Estimated by a model fitted to DFT

| Formula | Method | Remark | Work of separation [J/m²] |
|---|---|---|---|
| P6_3/mmc K3Sb(0001) grown on I-42d ZnCN2(100) | ML-estimated r2SCAN+rVV10 | - | 0.99 |
| P-3m1 SiTe2(10-10) grown on Immm Ti3B4(001) | ML-estimated r2SCAN+rVV10 | - | 2.4 |
| Ni(001) on YAlO3(010) (orthorhombic perovskite structure) | ML-estimated r2SCAN+rVV10 | this method failed a lab check: a work of adhesion's change between two substrates | 2.31 |
| I-42d CuInS2(110) grown on Fddd Sc2Se3(001) | ML-estimated r2SCAN+rVV10 | - | 1.22 |
| CuAl2-structured Ni2B(101) covered by Al3Sc(111) | ML-estimated r2SCAN+rVV10 | this method has passed no lab check, and failed one on pairs that react | 3.78 |
| Im-3m W(111) grown on Pm-3m YZn(110) | ML-estimated r2SCAN+rVV10 | - | 3.39 |
| P4_2/mnm IrO2(101) grown on Fm-3m Pt(110) | ML-estimated r2SCAN+rVV10 | - | 2.55 |
| Pm-3n W(110) on Fddd Sc2Te3(001) | ML-estimated r2SCAN+rVV10 | this method failed a lab check: work of separation | 1.94 |
| Pnma IrGe(011) on P-3m1 MgI2(0001) | ML-estimated r2SCAN+rVV10 | this method failed a lab check: work of separation | 0.36 |
| P6_3/mmc Nb2AlC(0001) grown on Fd-3m YPt2(110) | ML-estimated r2SCAN+rVV10 | - | 4.5 |
| P43212 Y2Ge2O7(001) on I41/a HfGeO4(001) | ML-estimated r2SCAN+rVV10 | - | 1.35 |
| I4_1/amd YPO4(100) grown on Pmmm KAuO2(001) | ML-estimated r2SCAN+rVV10 | - | 0.32 |
| Ta-terminated 211 MAX-structured Ta2AlC(0001) covered by Y(0001) | ML-estimated r2SCAN+rVV10 | this method has passed no lab check, and failed one on pairs that react | 3.42 |
| Fm-3m Li2S(110) grown on I4/mmm Ba2SnO4(001) | ML-estimated r2SCAN+rVV10 | - | 0.65 |
| I4/mcm Ir3Si(101) grown on Im-3m W(100) | ML-estimated r2SCAN+rVV10 | - | 5.7 |
| P-6m2 MoP(10-11) grown on Fm-3m Ir(111) | ML-estimated r2SCAN+rVV10 | - | 4.56 |